Within ML-r2SCAN meta-GGA, HoCuSb2 (P4/nmm) is found to have an imaginary part of the dielectric constant due to interband transitions at 0.5 eV of 32.1.
Within ML-r2SCAN meta-GGA, Hf2Pd9In (P4/mmm) is found to have an imaginary part of the dielectric constant due to interband transitions at 0.5 eV of 17.9.
Within ML-r2SCAN meta-GGA, Ca9Si20Ni6Pd20 (Pmmn) is found to have an imaginary part of the dielectric constant due to interband transitions at 0.5 eV of 72.
Within ML-r2SCAN meta-GGA, InAg4Ga3 (C2/m) is found to have an imaginary part of the dielectric constant due to interband transitions at 0.5 eV of 110.
Sc2AgC (R-3m) was studied in ML-r2SCAN meta-GGA, where its imaginary part of the dielectric constant due to interband transitions at 0.5 eV equals 31.9.
YPdCu3 (Cmcm) was studied in ML-r2SCAN meta-GGA, where its imaginary part of the dielectric constant due to interband transitions at 0.5 eV equals 87.
Within ML-r2SCAN meta-GGA, Ba2MgSn2 (C2/m) is found to have an imaginary part of the dielectric constant due to interband transitions at 0.5 eV of 8.5.
Within ML-r2SCAN meta-GGA, TaCrCo2Ni2Pt2 (P-62m) is found to have an imaginary part of the dielectric constant due to interband transitions at 0.5 eV of 65.
Within ML-r2SCAN meta-GGA, PrThRu2 (Cmcm) is found to have an imaginary part of the dielectric constant due to interband transitions at 0.5 eV of 55.
Ti5Ge6P6Rh5 (C2/m) was studied in ML-r2SCAN meta-GGA, where its imaginary part of the dielectric constant due to interband transitions at 0.5 eV equals 51.
SiTe2Pt2S (C2/m) was studied in ML-r²SCAN+rVV10, where its imaginary part of the dielectric constant due to interband transitions at 0.5 eV equals 16.2.
Within ML-r2SCAN meta-GGA, La4C3Ag (P4/mmm) is found to have an imaginary part of the dielectric constant due to interband transitions at 0.5 eV of 20.3.
Within ML-r²SCAN+rVV10, SrRh4Sb12 (Im-3) is found to have an imaginary part of the dielectric constant due to interband transitions at 0.5 eV of 30.7.
V2AlSb3 (P-4m2) was studied in ML-r2SCAN meta-GGA, where its imaginary part of the dielectric constant due to interband transitions at 0.5 eV equals 20.6.
Within ML-r2SCAN meta-GGA, Zr8C3N4 (C2/m) is found to have an imaginary part of the dielectric constant due to interband transitions at 0.5 eV of 50.
Ir3Sn (P63/mmc) was studied in ML-r2SCAN meta-GGA, where its imaginary part of the dielectric constant due to interband transitions at 0.5 eV equals 51.